# Properties predicted by machine learning for materials that may not exist

Calculations on amorphous Si42Al36Fe22 oxide with ML-r2SCAN+rVV10 (remark: a learned potential made the glass) yield a density of 3.0 g/cm³.